Estimates for ideal, clean interfaces

Crystal, Method, Remark, Work of separation [J/m²]
LaRh2(111) with a ThIr5(0001) overlayer, surrogate r²SCAN+rVV10, -, 4.31
ScTaO4(110) with a ZrMo2(110) overlayer, surrogate r²SCAN+rVV10, this method failed a lab check: work of separation, 2.46
MoSi2(001) with a BaNb4O6(001) overlayer, surrogate r²SCAN+rVV10, -, 1.49
InSb(100) with a CuNbO3(110) overlayer, surrogate r²SCAN+rVV10, -, 0.89